Ba2Fe3Ge4Ni3 [I-42m, No. 121]; ML-r2SCAN; plasma frequency: 2.02 eV
Co13GaGe3Mn3 [Pmna, No. 53]; ML-r2SCAN; plasma frequency: 3.72 eV
GaNbRhRu6Ti7 [Fm-3m, No. 225]; ML-r2SCAN; plasma frequency: 3.03 eV
Ga3PtSi2Y3 [Cmme, No. 67]; ML-r2SCAN; plasma frequency: 3.20 eV
AlAu5Mg6 [Immm, No. 71]; ML-r2SCAN; plasma frequency: 7.47 eV
Co2PtTi3 [P4mm, No. 99]; ML-r2SCAN; plasma frequency: 3.37 eV
ordered Sc2Sn0.5Ge0.5Te0.5Se0.5 [P2/m, No. 10]; ML-r2SCAN; plasma frequency: 2.30 eV
NbSbZr [I4/mmm, No. 139]; ML-r2SCAN; plasma frequency: 3.58 eV